ML estimates for materials that may not exist (not calculations)

We ran ML-r²SCAN+rVV10 on Rb₁₆Li₇Ga₇GeAs₁₆ [Ibam] and found that its bulk modulus is 25.7 GPa.
When orthorhombic Co₂Si(100) with a cubic AlAs(110) overlayer is calculated with ML-r²SCAN+rVV10 (remark: this method failed a lab check), the work of separation is 2.98 J/m².